Crystal  Space group  Case  Theory  Remark  Result
thallium beryllium molybdenum fluoride TlBe2MoF8  R-3, no. 148  -  ML-r2SCAN+U  -  spacing of the two lowest conduction bands in the spin channel of the CBM 0.4 eV
AgLiSiTe3  Cc, no. 9  Te vacancy (V_Te), growth conditions giving the lowest defect formation energy  ML-r2SCAN+rVV10 with HSE06 band edges  further charges may be stable  energy of formation for net charge +2 with the electron chemical potential at the VBM 1.6 eV